Crystal, Symmetry, Theory, Remark, Result
ML ZrS₂ in contact with ZrTe₂, -, ML-r2SCAN+rVV10, -, ideal work of separation (unrelaxed) 0.24 J/m²
fluorite-structured ThO₂ (111)–Pb (001) interface, -, ML-r2SCAN+rVV10 with HSE06 band edges, -, n-type barrier height 2.60 eV
AlGaN₂ (000-1) contacted by TiP, -, ML-r2SCAN with HSE06 band edges, this method failed a lab check, n-type barrier height 1.23 eV
orthorhombic SnTa₂ON₄ (010), Cmcm, ML-r²SCAN, -, surface formation energy 1.11 J/m²
a-Mo₄₃W₅₇, -, ML-r²SCAN, a learned potential made the glass, formation energy 0.39 eV/atom
BaNbNiSbO2, P312, ML-r2SCAN+rVV10, -, B_0 91 GPa
YGa on InGaP2(001), -, ML-r2SCAN with HSE06 band edges, this method failed a lab check, n-type barrier height 0.57 eV
GaN–a-YScO₃ interface, -, ML-r2SCAN with hybrid band edges, a learned potential made the glass; this method failed a lab check, CBO (YScO₃ − GaN) 1.53 eV
non-crystalline Sn₀.₄₈In₀.₄₅Ga₀.₀₇O₁.₇₄, -, ML-r²SCAN, a learned potential made the glass, static dielectric constant 15.2
Zn4Al2Te5, I41/amd, ML-r2SCAN+rVV10, -, plasma frequency ω_p 1.79 eV
non-crystalline B₂₁P₃₀Zr₄₉, -, ML-r²SCAN, a learned potential made the glass, mass density 5.54 g/cm^3
tetragonal FrSr₆Eu₃Br₁₉, P4/mnc, ML-r2SCAN+rVV10, without LO-TO splitting, top zone-centre optical mode 177 cm-1